# Surrogate-model predictions for real and hypothetical materials (not first-principles results)

With ML-r²SCAN, we obtain for Au₄Ga₃Ni₃ in P3m1 a reflectance at 550 nm of 56.7 %.